Estimates, from a fitted model

Table. ML-estimated Debye temperature [kelvin].
Ag1 Ni4 S1 = 325
monoclinic Bi2 Ni2 Sr1 (P2_1/m) = 169
LaPt0.58Si1.42 = 344
B1 Hf1 Te1 = 278
Fe3 In6 Ir1 Nd1 Rh6 = 265
Ir0.9Sm0.84Se0.8Ge0.2 = 230
Ag4 Pd1 Yb1 = 221
Pd0.93Bi1.2Zn0.8 = 169
YPt2Ge = 261
Mg2Ti2Sb2O = 292
V0.08Ta0.92 = 253
Pt0.92Zr0.08 = 245
In1 Rh2 = 277
Ge3 O12 Y4 = 457
CrMn1.5Si0.5 = 505
Au0.78Pt0.22Ge2 = 238